Estimates for ideal, clean interfaces

* P-3m1 CaZn2P2(0001) on P63/mmc ScAl3C3(0001): ML-estimated r2SCAN+rVV10 work of separation 2 J m⁻²
* I-42d ZnCN2 (100) on an Ima2 Ba2In2O5 (100) substrate: ML-estimated r2SCAN+rVV10 work of separation 1.1 J m⁻²
* Ccce AuSn4 (010) on a Fm-3m AgBr (100) substrate: ML-estimated r2SCAN+rVV10 (remark: this method failed a lab check: work of separation) work of separation 0.5 J m⁻²
* Cmcm NbB (010) on a P41212 Ti5Si4 (100) substrate: ML-estimated r2SCAN+rVV10 work of separation 4.2 J m⁻²
* P21/m HfTe3 (001) on a P63/mmc RhTe (10-10) substrate: ML-estimated r2SCAN+rVV10 work of separation 0.4 J m⁻²
* P6422 TaSi2 (0001) on a Fm-3m HoN (100) substrate: ML-estimated r2SCAN+rVV10 (remark: this method failed a lab check: work of separation) work of separation 2.1 J m⁻²
* R-3m Ba2PCl (10-14) on an I4/mmm Ba3In2O6 (001) substrate: ML-estimated r2SCAN+rVV10 work of separation 0.7 J m⁻²
* P4/mmm TaRu (110) on a Fm-3m BaSe (100) substrate: ML-estimated r2SCAN+rVV10 (remark: this method failed a lab check: work of separation) work of separation 1.2 J m⁻²
* Pnma PdGe (111) on a P-3m1 ZrS2 (0001) substrate: ML-estimated r2SCAN+rVV10 (remark: this method failed a lab check: work of separation) work of separation 0.9 J m⁻²
* P63/mmc Hf (0001) on a P42/mnm Ti2N (111) substrate: ML-estimated r2SCAN+rVV10 work of separation 4.2 J m⁻²
* P63/mmc Zr3Al3C5 (0001) on a Pm-3m KZnF3 (100) substrate: ML-estimated r2SCAN+rVV10 (remark: this method failed a lab check: work of separation) work of separation 2.1 J m⁻²
* I41md TaAs (103) on a P4/mmm MnPt (110) substrate: ML-estimated r2SCAN+rVV10 work of separation 2.7 J m⁻²